compound & symmetry & method & shear modulus μ [GPa] \\
\hline
Y4PtO8 & C2/m & ML-r2SCAN+U+rVV10 & 57 \\
O$_{19}$Po$_{7}$RhSnTa & P-1, #2 & ML-DFT-r2SCAN & 55 \\
Zr3PN6 & Cmc21 & ML-DFT-r2SCAN & 95 \\
Mg-Co-Ga compound MgCoGa$_{2}$ & Pnma, #62 & ML-DFT-r2SCAN & 52 \\
ZrCuCd2 & I4/mmm & ML-DFT-r2SCAN & 40.6 \\
Mo$_{17}$O$_{24}$ (molybdenum oxide) & R-3, #148 & ML-DFT-r2SCAN & 58 \\
C$_{6}$Fe$_{6}$Nb$_{12}$O$_{3}$P$_{3}$Te$_{2}$ & P4/nmm, #129 & ML-DFT-r2SCAN & 61 \\
Y-Zn compound Y$_{8}$Zn & I4/mmm, #139 & ML-DFT-r2SCAN & 21.7 \\